Machine-learning estimates, not calculations

With ML-estimated r2SCAN+rVV10, we obtain for the trigonal CaZn2P2 (0001)/trigonal SrMg2N2 (10-11) interface a work of separation (WoS) of 1.1 J/m².
With ML-estimated r2SCAN+rVV10, we obtain for P4/mmm TaRu(110) on P4/mmm FePt(101) a work of separation (WoS) of 4.6 J/m².
With ML-estimated r2SCAN+rVV10, we obtain for the rutile-type IrO2 (100)/L12 Ni3Si (100) interface a work of separation (WoS) of 3.3 J/m².
With ML-estimated r2SCAN+rVV10, we obtain for the cubic BaNbO3 (100)/rhombohedral NaErS2 (10-14) interface (remark: this method failed a lab check: work of separation) a work of separation (WoS) of 1.8 J/m².
Calculations on Fm-3m Ir(110) on I4/mmm Sr2ZnN2(110) with ML-estimated r2SCAN+rVV10 (remark: this method failed a lab check: work of separation) yield a work of separation (WoS) of 2.4 J/m².
With ML-estimated r2SCAN+rVV10, we obtain for the Cu3Au-type HfIr3 (100)/orthorhombic Ru2Si (001) interface a work of separation (WoS) of 4.9 J/m².
With ML-estimated r2SCAN+rVV10, we obtain for the face-centered cubic Al (110)/cubic HfRu (110) interface a work of separation (WoS) of 3.2 J/m².
With ML-estimated r2SCAN+rVV10, we obtain for the cubic BAs (111)A/trigonal CaCd2As2 (0001) interface a work of separation (WoS) of 0.5 J/m².
Calculations on the cubic HoTl (110)/orthorhombic Ge2ON2 (100) interface with ML-estimated r2SCAN+rVV10 (remark: this method failed a lab check: work of separation) yield a work of separation (WoS) of 3.3 J/m².
Calculations on R-3m KDyS2(0001) on P42/ncm AuBr(001) with ML-estimated r2SCAN+rVV10 yield a work of separation (WoS) of 0.3 J/m².
With ML-estimated r2SCAN+rVV10, we obtain for the tetragonal Cr5B3 (101)/TiO2 (112) [I41/amd] interface (remark: this method failed a lab check: work of separation) a work of separation (WoS) of 2.4 J/m².
With ML-estimated r2SCAN+rVV10, we obtain for the MgCu2-type HfMo2 (100)/body-centered cubic Ta (110) interface a work of separation (WoS) of 4.5 J/m².
With ML-estimated r2SCAN+rVV10, we obtain for the cubic C (111)/rhombohedral MoS2 (0001) interface a work of separation (WoS) of 0.9 J/m².
With ML-estimated r2SCAN+rVV10, we obtain for the hexagonal YCu5 (10-10)/orthorhombic In4Se3 (100) interface (remark: this method failed a lab check: work of separation) a work of separation (WoS) of 2.2 J/m².
Calculations on P6/mmm LaZn5(0001) on P63/mmc GaSe(0001) with ML-estimated r2SCAN+rVV10 (remark: this method failed a lab check: work of separation) yield a work of separation (WoS) of 0.5 J/m².
With ML-estimated r2SCAN+rVV10, we obtain for R-3 CaSnO3(01-12) on I-42d AgGaS2(101) a work of separation (WoS) of 1 J/m².
Calculations on the cubic Si (100)/tetragonal SnO (001) interface with ML-estimated r2SCAN+rVV10 yield a work of separation (WoS) of 1.5 J/m².
Calculations on the tetragonal NbRu (110)/orthorhombic ZnCl2 (010) interface with ML-estimated r2SCAN+rVV10 (remark: this method failed a lab check: work of separation) yield a work of separation (WoS) of 1.6 J/m².
Calculations on the YPO4 (100) (zircon type)/Ce (111) interface with ML-estimated r2SCAN+rVV10 (remark: this method failed a lab check: a work of adhesion's change between two substrates) yield an interfacial cleavage energy of 1.3 J/m².
With ML-estimated r2SCAN+rVV10, we obtain for Pm-3m MgPd(110) on Fm-3m Au(100) a work of separation (WoS) of 2.7 J/m².
With ML-estimated r2SCAN+rVV10, we obtain for Immm CsO(011) on Pnnm FeAs2(010) a work of separation (WoS) of 0.4 J/m².
With ML-estimated r2SCAN+rVV10, we obtain for the cubic HoTl (100)/cubic YB12 (111) interface a work of separation (WoS) of 3.9 J/m².
Calculations on the cubic TaN (100)/orthorhombic RuAs2 (010) interface with ML-estimated r2SCAN+rVV10 (remark: this method failed a lab check: work of separation) yield a work of separation (WoS) of 2 J/m².
With ML-estimated r2SCAN+rVV10, we obtain for Pm-3n V3Sb(110) on Pnna GeAsSe(001) (remark: this method failed a lab check: work of separation) a work of separation (WoS) of 3.5 J/m².
Calculations on the cubic VN (100)/tetragonal InPS4 (100) interface with ML-estimated r2SCAN+rVV10 (remark: this method failed a lab check: work of separation) yield a work of separation (WoS) of 0.5 J/m².
Calculations on the CrSi2-type NbGe2 (10-11)/cubic Mo3Ge (100) interface with ML-estimated r2SCAN+rVV10 yield a work of separation (WoS) of 3.9 J/m².
With ML-estimated r2SCAN+rVV10, we obtain for the cubic CoSi (110)/tetragonal ZnGeP2 (110) interface (remark: this method failed a lab check: work of separation) a work of separation (WoS) of 1.7 J/m².
Calculations on the monoclinic ZrO2 (110)/tetragonal Sr4P2O (101) interface with ML-estimated r2SCAN+rVV10 yield a work of separation (WoS) of 1.4 J/m².
With ML-estimated r2SCAN+rVV10, we obtain for the tetragonal TaP (101)/cubic Fe (100) interface a work of separation (WoS) of 4.1 J/m².
Calculations on the MoB (112) (α-MoB type)/Nb (110) interface with ML-estimated r2SCAN+rVV10 (remark: this method has passed no lab check, and failed one on pairs that react) yield an interfacial cleavage energy of 4.8 J/m².
With ML-estimated r2SCAN+rVV10, we obtain for the 1T-PtTe2 (0001)/tetragonal Nb3B2 (111) interface a work of separation (WoS) of 2.1 J/m².
Calculations on Pa-3 PdSb2(111) on P6/mmm ScB2(0001) with ML-estimated r2SCAN+rVV10 yield a work of separation (WoS) of 3 J/m².